Estimates, from a fitted model

# ML-estimated ΔH_f [eV/atom]
IrSiO₄ (I4₁/amd, No. 141) -1.90
FeBrO -1.25
Zr₂InMo (Fm3̄m, No. 225) -0.31
Na₆Be₉P₈ -0.55
YbSi -0.73
Ba5As4 -1.26
TaZn₁₁ -0.09
Er₁₀Hf₇ -0.10
Ni6Tl5C 0.09
CoH₈AsS₈ -0.26
Ag₇SbSe₆ -0.17
Yb4BeCu4TeO14 -2.32
NaScH₂GeO₅ -2.26
Fe₅Bi₂F₂₁ -2.47
TeCo₃ -0.02
ZnSb2 -0.12
ScTa₃S₆ -1.47
Cs₂NdAgCl₆ -2.18
Eu₂Sn₂S₇ -1.26
Cu2SiO4 -1.79
Bi2Se5O13 (P-1) -0.97
ReHO₄ -1.43
RhSi2 -0.50
Li₃CoTe₃PO₁₁ -1.78